Ag1 F3 (space group No. 178) by ML-r2SCAN -> hole effective mass 1.36 mₑ
Ba4Ir3TaO12 (space group R-3m) by ML-r2SCAN -> hole effective mass 2.21 mₑ